Mg2Ga3Si24Ag9 (C2/m, No. 12) was studied in ML-DFT (r2SCAN), where its estimated band gap Eg equals 0.2 eV.
Within ML-r2SCAN+U, Mg3Rb4F10 (I4/mmm, No. 139) is found to have an estimated band gap Eg of 7.4 eV.
Within ML-revTPSS, SnCoFe5Ge (Ama2, No. 40) is found to have an estimated band gap Eg of 0.0 eV.
Within ML-DFT (r2SCAN), TaPdBO6 (C2/c, No. 15) is found to have an estimated band gap Eg of 0.8 eV.
Within ML-r2SCAN+U+rVV10, CuZn2V2O8 (P21/c) is found to have an estimated band gap Eg of 2.0 eV.
Within ML-DFT (r2SCAN), Ga5Pd3Er2 (Cmc2_1, No. 36) (remark: 4f levels left out) is found to have an estimated band gap Eg of 0.0 eV.
V24Bi7SbO72 (C2, No. 5) was studied in ML-DFT (r2SCAN), where its estimated band gap Eg equals 2.4 eV.
Within ML-DFT (r2SCAN), Ni4Dy3Si4 (Immm, No. 71) (remark: 4f levels left out) is found to have an estimated band gap Eg of 0.0 eV.
Mg6SeO5 (C2/m, No. 12) was studied in ML-DFT (r2SCAN), where its estimated band gap Eg equals 3.9 eV.
ZnZr2Ir (Pmmm, No. 47) was studied in ML-DFT (r2SCAN), where its estimated band gap Eg equals 0.0 eV.
DyBi2Te6Pd10Au (P6_3/mmc, No. 194) was studied in ML-r2SCAN+rVV10 (remark: 4f levels left out), where its estimated band gap Eg equals 0.0 eV.
MnMgCu2Se4 (I-42m, No. 121) was studied in ML-DFT (r2SCAN), where its estimated band gap Eg equals 0.0 eV.
Sc7GaAs8O32 (P-4m2, No. 115) was studied in ML-r2SCANh, where its estimated band gap Eg equals 5.2 eV.
Within ML-DFT (r2SCAN), Co12NbZrSi8 (Aem2, No. 39) is found to have an estimated band gap Eg of 0.0 eV.
Within ML-DFT (r2SCAN), TaAlN2 (P6_3/mmc, No. 194) is found to have an estimated band gap Eg of 1.2 eV.
Cr6TeMo2O21 (P321, No. 150) was studied in ML-DFT (r2SCAN), where its estimated band gap Eg equals 0.8 eV.